Learned estimates of DFT results (not simulated directly):

[ML-r2SCAN] Sn₇Br₄F₁₀ (P2₁3): distance to the next valence band = 0.00 eV
[ML-r²SCAN+rVV10] PtTe₂S₆ (C2/m): distance to the next valence band = 0.41 eV
[ML-r2SCAN] Hg₂BrF₃ (P2₁3): distance to the next valence band = 0.00 eV
[ML-r2SCAN] TlGaHfO4 (P31c): distance to the next valence band = 0.08 eV
[ML-r²SCAN+rVV10] Be₂ZnSe₃ (Imm2): distance to the next valence band = 0.02 eV
[ML-r2SCAN] YInW₂N₆ (C2/c): distance to the next valence band = 0.15 eV
[ML-r²SCAN+rVV10] Ba₂Sr₂AgAs₂Au (R3m): distance to the next valence band = 0.02 eV
[ML-r2SCAN] BaIr₄In₂Ge₄ (I4̄2m): distance to the next valence band = 0.49 eV